Estimated by a model fitted to DFT

Within ML-estimated hybrid DFT (HSE06), C on Si's site next to Ga on Si's site in zinc-blende SiGe in F-43m (an ordered alloy) is found to have a binding energy (positive if they attract) (C_Si(0) + Ga_Si(-1) → C_Si–Ga_Si(-1)) of 0.09 eV. Within ML-estimated hybrid DFT (HSE06), a defect pair of the Si self-interstitial and interstitial Cr in Si (silicon) is found to have a binding energy (positive if they attract) (Cr_i(+1) + Si_i(0) → Cr_i–Si_i(+1)) of 1.56 eV. Al on Sn's site next to B on Sn's site in α-SnO in P4/nmm was studied in ML-estimated hybrid DFT (HSE06), where its binding energy (positive if they attract) (Fermi level at mid-gap) equals 0.44 eV. Within ML-estimated hybrid DFT (HSE06), a defect pair of interstitial Co and a F-for-As substitution in cubic boron arsenide in F-43m (remark: shallow levels aren't counted) is found to have a transition level below conduction band (0/-1) of 0.83 eV. N on As's site next to interstitial Mn in zinc-blende GaAs in F-43m was studied in ML-predicted hybrid DFT (HSE06) (remark: shallow levels aren't counted), where its transition level above valence band (+1/0) equals 0.88 eV. Within ML-estimated hybrid DFT (HSE06), a defect pair of a P-for-O substitution and a Ca-for-Zn substitution in InGaZnO4 (IGZO) in P2/m (alloy in an ordered configuration) is found to have a binding energy (positive if they attract) (Ca_Zn(0) + P_O(+1) → Ca_Zn–P_O(+1)) of 0.07 eV. Within ML-hybrid DFT (HSE06), Na on Al's site next to Zn on Al's site in wurtzite AlN in P63mc (remark: shallow levels aren't counted) is found to have a transition level above valence band (0/-1) of 1.03 eV. Within surrogate hybrid DFT (HSE06), a defect pair of interstitial Cr and O at a substitutional site in C (carbon) in Fd-3m is found to have a binding energy (positive if they attract) (between neutral defects) of 5.52 eV.